amorphous boron trioxide by ML-r2SCAN+rVV10 (remark: a learned potential made the glass) => mass per unit volume 2.05 g/cc
amorphous MoSi (atomic ratio Mo:Si = 78:22) by ML-DFT (r2SCAN) (remark: a learned potential made the glass) => mass per unit volume 8.82 g/cc
amorphous Zr–Ta–Si–O (21 at.% Zr, 6.5 at.% Ta, 4.8 at.% Si and 67.7 at.% O) by ML-r2SCAN+rVV10 (remark: a learned potential made the glass) => mass per unit volume 5.60 g/cc
amorphous Si62Ge38 oxide by ML-r2SCAN+rVV10 (remark: a learned potential made the glass) => mass per unit volume 2.76 g/cc